Estimates for ideal, clean interfaces

crystal	theory	remark	work of separation [J/m²]
I4/mmm In(110) on P4132 Ta3Al2C(100)	ML-estimated r2SCAN+rVV10	-	2.54
film of fcc Ni(100) on orthorhombic antiperovskite Sr3SiO(010)	ML-estimated r2SCAN+rVV10	this method failed a lab check: work of separation	1.53
film of hexagonal CdSe(11-20) on orthorhombic MoO3(100)	ML-estimated r2SCAN+rVV10	-	0.2
film of cubic C(111) on ε-GaSe(0001)	ML-estimated r2SCAN+rVV10	-	0.96
film of orthorhombic Mo2C(111) on rock-salt HoN(100)	ML-estimated r2SCAN+rVV10	this method failed a lab check: work of separation	2.82
film of cubic Mo3Ge(100) on CsCl-type SmRh(100)	ML-estimated r2SCAN+rVV10	-	4.91
Bi(0001) on a CaWO4(001) (scheelite type) substrate	ML-estimated r2SCAN+rVV10	this method failed a lab check: a work of adhesion's change between two substrates	0.27
film of fcc Au(111) on tetragonal Ti3Ge(101)	ML-estimated r2SCAN+rVV10	-	3.43
film of CsCl-type YbIn(110) on hexagonal AuSn(0001)	ML-estimated r2SCAN+rVV10	-	2.43
P42/mmc PtS(101) on P-3m1 Pr2O2S(0001)	ML-estimated r2SCAN+rVV10	-	0.93
P4/mmm CoPt(001) on I41/a CaWO4(001)	ML-estimated r2SCAN+rVV10	this method failed a lab check: work of separation	1.42
Pm-3m TaIr3(111) on I4/mcm Ir3Si(101)	ML-estimated r2SCAN+rVV10	-	5.73
film of rhombohedral RbTbSe2(0001) on cubic KCl(100)	ML-estimated r2SCAN+rVV10	-	0.17
film of rhombohedral NaHoS2(10-14) on rock-salt TbN(100)	ML-estimated r2SCAN+rVV10	-	0.96
film of cubic LaMg(100) on tetragonal Cr5B3(112)	ML-estimated r2SCAN+rVV10	-	3.05
film of rhombohedral Bi2Se3(0001) on cubic BeSe(110)	ML-estimated r2SCAN+rVV10	-	0.21
film of monoclinic TaTe2(20-1) on hexagonal NbAu2(11-20)	ML-estimated r2SCAN+rVV10	-	1.4
film of orthorhombic IrGe(011) on cubic YbHg(100)	ML-estimated r2SCAN+rVV10	-	2.99
film of B20 PdGa(110) on sulvanite-type Cu3TaTe4(110)	ML-estimated r2SCAN+rVV10	this method failed a lab check: work of separation	1.24
Ca(111) on a B-terminated MgB2(10−14) (aluminium diboride type) substrate	ML-estimated r2SCAN+rVV10	this method has passed no lab check, and failed one on pairs that react	1.99
film of monoclinic V2O5(001) on trigonal ZrS2(0001)	ML-estimated r2SCAN+rVV10	-	0.21
P4/mbm Hf3Si2(110) on R3m InSe(0001)	ML-estimated r2SCAN+rVV10	this method failed a lab check: work of separation	2.66
film of rhombohedral Ni3Se2(01-12) on cubic InP(110)	ML-estimated r2SCAN+rVV10	this method failed a lab check: work of separation	1.36
I4/mmm TaNi2(110) on P-3m1 ZrSe2(0001)	ML-estimated r2SCAN+rVV10	this method failed a lab check: work of separation	1.33
film of δ-Ni2Si(100) on tetragonal NbAs(001)	ML-estimated r2SCAN+rVV10	-	4.29
film of fcc Al(111) on fcc Ac(110)	ML-estimated r2SCAN+rVV10	-	1.67
Cmc21 Si2N2O(100) on Fm-3m K2Se(111)	ML-estimated r2SCAN+rVV10	-	0.88
film of γ-Sr2GeSe4(010) on orthorhombic Y3TaO7(100)	ML-estimated r2SCAN+rVV10	-	1.42
film of half-Heusler LiZnN(110) on orthorhombic GeAsSe(001)	ML-estimated r2SCAN+rVV10	-	0.48
film of cubic SiGe(110) on rhombohedral TiNb3O6(10-11)	ML-estimated r2SCAN+rVV10	-	1.59
film of fcc Cu(100) on hexagonal FeSn(10-10)	ML-estimated r2SCAN+rVV10	-	2.34
film of tetragonal Nb3Si(110) on orthorhombic TiSi(110)	ML-estimated r2SCAN+rVV10	-	4.35